In place of calculations or measurements, all entries below give a machine-learned model's estimate of what the named method would yield. Some random noise has been added.

Surrogate HSE06 predicts the neutral complex binding energy for a single B atom replacing Ge paired with an extra Ag atom between lattice sites at nearest-neighbour distance in germanium to be 0.8 eV.
Applied to substitutional S next to Si substituting for Ge in Ge (Fd-3m) (remark: all defects neutral), surrogate HSE06 gives the pairwise binding energy as 0.4 eV.
Estimated binding energy for vanadium at a site normally held by Ge paired with a single Hf interstitial at nearest-neighbour distance in SiGe (F-43m) (remark: all defects neutral) (surrogate HSE06): 2.03 eV.
For the pair stabilization energy (energy saved by combining two neutral defects into a neutral complex) of the Na interstitial paired with La occupying one Ge site at nearest-neighbour distance in SiGe, ordered as zinc blende (the real alloy is random), surrogate HSE06 yields 2.3 eV.
In this work, the binding energy of the added interstitial for C at an interstitial site trapped by a vacancy decorated with one B on adjacent substitutional sites in germanium (remark: all defects neutral) at the surrogate HSE06 level is 4.3 eV.
Our surrogate HSE06 estimate of the association energy (energy released on pairing, with all species neutral) for a pair of adjacent defects in SiGe, ordered as zinc blende (the real alloy is random) comprising F substituting for Si and Cu at a site normally held by Ge is 1.7 eV.
Q: What is the surrogate HSE06 total neutral-cluster binding energy for the dopant-decorated vacancy In2SnV in germanium? A: 2.9 eV.
Our surrogate HSE06 estimate of the total binding energy (neutral cluster relative to all its separate neutral parts, positive if bound) for a monovacancy with three C and one In substituted in its first shell in silicon is about 2.7 eV.
Entry for Nb at an interstitial site attached to the In2V complex in germanium: surrogate HSE06 interstitial binding energy (relative to the existing neutral cluster and a distant neutral interstitial, positive if bound) = about 2.2 eV.
Surrogate HSE06 interstitial detachment energy (cost of moving the added interstitial far from the cluster, all species neutral) for the complex formed when one vanadium atom in an interstitial position joins a monovacancy with four Mg substituted in its first shell in germanium: about 2.4 eV.
We consider the 1NN complex of Au at a site normally held by Si with the Ga-on-Si substitution in silicon (remark: all defects neutral), for which the surrogate HSE06 binding energy is about 0.64 eV.
Note on the Zr-on-Ge substitution directly beside Te on a host lattice site in Ge: defect binding energy (pair and separate parts all uncharged, positive means bound) with surrogate HSE06 is 1.72 eV.
